Machine-learning estimates for possibly hypothetical materials (not simulated directly):

- Cu3WO5 in P21/m: ML-r2SCAN average electron effective mass 3.8 m_e